# Surrogate-model predictions for known or invented materials

compound & theory & remark & work of separation [J/m²] \\
\hline
4H-CdBr$_{2}$(0001) [4H polytype]/cubic tantalum nitride (100) interface & ML-r2SCAN+rVV10 & this method failed a lab check & 0.52 \\